Q: What does ML-DFT-r2SCAN give for Ir4FeIn4Mg (Immm, orthorhombic)?
A: The volume-normalised absorption cross-section of a small spherical particle in water over 700–1350 nm is 5.33 μm²/μm³.

Q: What does ML-r2SCAN+rVV10 give for yttrium fluoride (001) covered by thallium (0001)?
A: The interfacial distance is 2.50 Å.